Rough figures, taken from calculations and perturbed at random

Compound; Symmetry; System; Functional; Location of ε(0/-1) above the valence band edge [eV]
polar orthorhombic HfO2; Pca21; single Zr atom replacing Hf and Zr substituting for Hf side by side; approximate HSE06; 5.73